According to ML-r2SCAN+U, YTiO3 (Pnma, no. 62) has a G of 78 GPa.
According to ML-r2SCAN+rVV10, gallium(010) deposited on Ta-terminated Ta2AlC(0001) (remark: this method failed a lab check) has a work of separation of 3.7 J/m2.
According to ML-r2SCAN with HSE06 band edges, the point defect O_i in La2O2(SeO4) (C2/c, no. 15) (under the most favorable growth conditions for the defect) (remark: further charges may be stable) has an energy of defect formation with the Fermi level at the gap centre of 2.0 eV.
According to ML-HSE, GaSiO3 (P-31m, no. 162) has a clamped-ion dielectric permittivity ε(∞) of 3.2.
According to ML-r2SCAN with HSE06 band edges, Sc on In's site in InAlN2 (Pmc21) (remark: further charges may be stable) has a charge-state transition level (−1/0) referenced to the VBM of 3.3 eV.
At the ML-r2SCAN+rVV10 with HSE06 band edges level, cubic molybdenum(111) deposited on monoclinic gadolinium tantalate (010) (remark: this method failed a lab check; 4f levels left out) shows an n-type Schottky barrier height of 0.9 eV.
According to ML-r²SCAN, Mg3ScPS3 (P4/mmm, no. 123) has an estimated energy band gap of 0.5 eV.
At the ML-r²SCAN level, Ti2Ta4VCr11 (P3m1) shows a plasma frequency ωp of 3.3 eV.
At the ML-r²SCAN level, a dilute Si impurity in body-centered cubic vanadium shows a dissolution energy from the elemental solute of -1.6 eV.
According to ML-r2SCAN+rVV10, cubic copper(110) with a monoclinic NdCuS2(001) overlayer, lattice match 4 (remark: this method failed a lab check) has a work of separation of 1.6 J/m2.
At the ML-r²SCAN level, Ti2SbS2 (P63mc) shows a formation energy per atom of -1.2 eV per atom.
At the ML-r2SCAN+rVV10 level, RaLi5Mg6V2Si6P18 (P-1) shows a κL (avg., isotopically pure, 300 K, r2SCAN-BTE) of 2.9 W m-1 K-1.
According to ML-r2SCAN+rVV10, glassy As33Se33Si34 (remark: a learned potential made the glass) has a mass per unit volume of 3.7 g/cm³.
According to ML-r²SCAN, Cs3Tl(SeO4)2 (P-3m1, no. 164) has an estimated energy band gap of 4.1 eV.
According to ML-HSE, Ba3Sr3Ga5As7 (P-1) has an estimated energy band gap of 0.9 eV.
At the ML-r2SCAN+U level, a (010)-oriented surface of Ba3Mo2O7 (Fmmm, no. 69) (from the bulk band edges) shows an ionization potential (IP) of 1.8 eV.
According to ML-r2SCAN+rVV10, chromium(110) deposited on titanium monosilicide (110) (remark: this method failed a lab check) has a work of separation of 3.5 J/m2.
At the ML-r2SCAN+rVV10 with HSE06 band edges level, the point defect Er_i in Cs2LiErF6 (Fm-3m, no. 225) (remark: further charges may be stable; 4f levels left out) shows a charge-state transition level (−1/0) referenced to the VBM of 8.5 eV.
According to ML-r²SCAN, iridium in aluminum at 750 K has a grain boundary segregation free energy of -0.6 eV.
According to ML-r2SCAN+rVV10, glassy Ge8Se16Si36Te40 (remark: a learned potential made the glass) has a per-atom formation energy of -0.1 eV per atom.
At the ML-r²SCAN level, As2Pd2Ru5W4 (I4/mmm, no. 139) shows a G of 90 GPa.
According to ML-r2SCAN+rVV10, monoclinic Cu6Sn5(001) with a monoclinic zinc tungstate (010) overlayer (remark: this method failed a lab check) has a work of separation of 0.7 J/m2.
According to ML-r²SCAN, SrMg3Ni2 (P6/mmm, no. 191) has a formation energy per atom of 0.0 eV per atom.
According to an ML model of a dielectric-dependent hybrid + SOC, the sodium tantalate/AgSb0.5Ta0.5O3 heterojunction grown on LaAlO3(001) (remark: this method failed a lab check) has a valence band step from AgTa0.5Sb0.5O3 to NaTaO3 of -0.9 eV.